Ga4Y9 (No. 87) by ML-r2SCAN => bulk modulus 54 GPa
HfAg2Br6 (No. 216) by ML-r²SCAN+rVV10 => bulk modulus 21.9 GPa